Task: estimate the ML-DFT-r2SCAN result for a (001)-oriented surface of Pr4Al8Si7Sn in I4/mmm, tetragonal.
Answer: isotropic part of the surface stress tensor (positive for tension) 1.05 N/m